Surrogate-model predictions

cubic Mo (110)/tetragonal Ba2Nb5O9 (001) stack by estimated r2SCAN+rVV10 -> work of separation (WoS) 1.9 J/m^2
tetragonal TiH2 (101)/cubic V (110) stack by estimated r2SCAN+rVV10 -> work of separation (WoS) 3.8 J/m^2
trigonal SrZn2As2 (0001)/rhombohedral Sb2Te3 (0001) stack by estimated r2SCAN+rVV10 -> work of separation (WoS) 0.5 J/m^2
P63/mmc Os(0001) on Pm-3n W(111) by estimated r2SCAN+rVV10 -> work of separation (WoS) 6 J/m^2
hexagonal Ru (10-10)/hexagonal Zr5Al3C (10-10) stack by estimated r2SCAN+rVV10 -> work of separation (WoS) 4.7 J/m^2
cubic Na2S (111)/orthorhombic Ca3Ti2O7 (100) stack by estimated r2SCAN+rVV10 -> work of separation (WoS) 0.7 J/m^2
orthorhombic CaSnO3 (001)/tetragonal HgCdTe2 (100) [zincblende (110)] stack by estimated r2SCAN+rVV10 -> work of separation (WoS) 0.6 J/m^2
tetragonal MoO2 (001)/tetragonal LiOH (001) stack by estimated r2SCAN+rVV10 (remark: this method failed a lab check: work of separation) -> work of separation (WoS) 1.6 J/m^2
cubic MgSe2 (110)/monoclinic InTaO4 (110) stack by estimated r2SCAN+rVV10 -> work of separation (WoS) 1.1 J/m^2
NiAl(110) on Mo2C(101) (ζ-Fe2N structure) by estimated r2SCAN+rVV10 (remark: this method has passed no lab check, and failed one on pairs that react) -> interfacial cleavage energy 3.2 J/m^2
hexagonal TaS2 (0001)/tetragonal VNi3 (001) stack by estimated r2SCAN+rVV10 -> work of separation (WoS) 2.5 J/m^2
cubic Cs2TeBr6 (100)/tetragonal Sr2ZnN2 (001) stack by estimated r2SCAN+rVV10 -> work of separation (WoS) 0.2 J/m^2
hexagonal ZrTe (10-10)/hexagonal Hf (0001) stack by estimated r2SCAN+rVV10 -> work of separation (WoS) 2.3 J/m^2
cubic Ir2P (111)/cubic Fe (100) stack by estimated r2SCAN+rVV10 -> work of separation (WoS) 3.7 J/m^2
cubic Cu3TaS4 (100)/tetragonal Cu2ZnSnS4 (001) stack by estimated r2SCAN+rVV10 -> work of separation (WoS) 1.3 J/m^2
P63/mmc PtSb(10-10) on R-3c LaAlO3(01-12) by estimated r2SCAN+rVV10 (remark: this method failed a lab check: work of separation) -> work of separation (WoS) 1 J/m^2